BiGaS2 (Pnma) by ML-r²SCAN+rVV10 → rigidity modulus 20.7 GPa
B2BaGe2O6 (R-3) by ML-hybrid DFT (HSE06) → high-frequency relative permittivity 3.21
Os2Re2TiZr (I4/mmm) by ML-DFT (r2SCAN) → bulk modulus B0 284 GPa
MgSe3Zn2 (Fdd2) by ML-DFT (r2SCAN) → electron effective mass 0.166 m0